NaK$_{2}$LaI$_{6}$ in R3, No. 146; ML-r²SCAN+rVV10; predicted spin-orbit-corrected direct band-gap energy: 3.43 eV
TaNbPd$_{3}$Se$_{4}$S$_{4}$ in Pbam, No. 55; ML-r2SCAN meta-GGA; predicted spin-orbit-corrected direct band-gap energy: 0.79 eV
BaSr$_{2}$In$_{2}$O$_{6}$ in I4mm, No. 107; ML-HSE06 hybrid DFT; predicted spin-orbit-corrected direct band-gap energy: 2.81 eV
BZT (barium zinc tantalum oxide); ML-HSE06 hybrid DFT; predicted spin-orbit-corrected direct band-gap energy: 5.03 eV
Cs$_{2}$KLi$_{2}$I$_{5}$ in C2/m, No. 12; ML-r²SCAN+rVV10; predicted spin-orbit-corrected direct band-gap energy: 4.26 eV
SrBe$_{2}$As$_{2}$ in Pnma, No. 62; ML-GW (G0W0 from r²SCAN); predicted spin-orbit-corrected direct band-gap energy: 1.59 eV
BiZnInSe$_{4}$ in R3, No. 146; ML-r2SCAN meta-GGA; predicted spin-orbit-corrected direct band-gap energy: 1.21 eV
HfNH in F-43m; ML-HSE06 hybrid DFT; predicted spin-orbit-corrected direct band-gap energy: 3.48 eV
MgLaAgTe$_{2}$S in Cmcm, No. 63; ML-HSE06 hybrid DFT; predicted spin-orbit-corrected direct band-gap energy: 1.69 eV
K2PuPaO6 in R32; ML-HSE06 hybrid DFT; predicted spin-orbit-corrected direct band-gap energy: 2.83 eV
Na4Sr4Y4I3Cl21 in C2/c; ML-HSE06 hybrid DFT; predicted spin-orbit-corrected direct band-gap energy: 4.61 eV
K$_{2}$Cd(SO$_{4}$)$_{2}$ in P$\bar{3}$m1, No. 164; ML-HSE06 hybrid DFT; predicted spin-orbit-corrected direct band-gap energy: 6.04 eV